A machine-learned model estimated all of the following values to approximate the stated functional; they are not calculations or measurements. Some random noise has been added.

Going by surrogate HSE06, the pairing energy (neutral defects, energy cost of separating the pair) for H on a lattice site paired with a Li interstitial (H<sub>Si</sub>–Li<sub>i</sub>) in Si-I should be 1.8 eV.
The table lists the surrogate r2SCAN film-substrate work of separation (including relaxation, with the impurity remaining on the surface where it is more stable) for a layer of Ag (001) on a substrate of Al-terminated Ti₂AlN (0001) with 7.6e14 atoms/cm² of oxygen sandwiched between them (remark: not checked against measurements) as about 0.8 J m-2.
Next is a vacant site bordered by four As in substitutional positions in germanium (Ge) after capturing the zinc interstitial, where surrogate HSE06 puts the sequential binding energy (energy with which the preformed neutral cluster holds one further neutral interstitial) at about 3.4 eV.
At the surrogate HSE06 level, the pairing energy for neutral defects (positive means attraction) for a niobium–scandium defect pair (Nb_Cu–Sc_Cu) in Cu2O (Pn-3m, #224) is 1.4 eV.
According to surrogate HSE06, the binding energy of the complex (isolated defects minus complex) for neutral pair from neutral constituents for the Feᵢ-Si_O associate in rutile O₂Ti equals about 0.5 eV.
According to surrogate HSE06, the pair binding energy (neutral pair from neutral constituents, energy cost of separating the pair) for a Zr interstitial defect neighboring a substitutional Ca atom in Si equals 2.7 eV.
System: the complex formed when an extra platinum atom between lattice sites joins a vacancy with four Se on neighbouring lattice sites in Si-I; functional: surrogate HSE06; neutral-interstitial binding energy: about 0.73 eV.
In the surrogate HSE06 description of a pair made of Te at a substitutional site and interstitial Ta (Te_{Ge}–Ta_{i}) in diamond-cubic Ge (Fd-3m, cubic), the binding energy (positive if they attract) (between neutral defects) is about 1.3 eV.
